# Approximate values from a learned model for known or invented materials

When Ba3AgTaO6 (R-3c) is calculated with ML-DFT-r2SCAN, the estimated minimum direct band gap with spin-orbit coupling is 3.09 eV.

When NbNi$_{2}$Pd (I4/mmm) is calculated with ML-DFT-r2SCAN, the longitudinal wave speed c$_{L}$ is 5.81 km s⁻¹.